A fitted model's guesses for known or invented materials.

ML-r²SCAN+rVV10 run on SmTaB4 (Pbam), (010) face finished: WF = 4.08 eV
ML-r²SCAN+rVV10 run on amorphous boron silicon aluminum oxide (Si/(B+Si+Al) = 0.31, Al/(B+Si+Al) = 0.3) (remark: a learned potential made the glass) finished: density = 2.23 g cm⁻³